Estimated by a model fitted to DFT

Calculations on a nearest-neighbor Y_Ga–Na_Ga pair in GaAs with estimated DFT-HSE06 yield a binding energy (positive if they attract) (between neutral defects) of 0.15 eV.

Calculations on a nearest-neighbor Pt_Si–Ba_Ge pair in zinc-blende SiGe (an ordered alloy) with ML-DFT-HSE06 yield a binding energy (positive if they attract) (Fermi level at the valence band's top) of 1.01 eV.

With ML-DFT-HSE06, we obtain for a nearest-neighbor Niᵢ–Y_Al pair in alpha-Al₂O₃ [R3̄c, no. 167] a binding energy (positive if they attract) (Fermi level at mid-gap) of 0.21 eV.

Calculations on a defect pair of vanadium at the Si position and S at the Si position in 4H-SiC with estimated DFT-HSE06 yield a binding energy (positive if they attract) (between neutral defects) of 1.29 eV.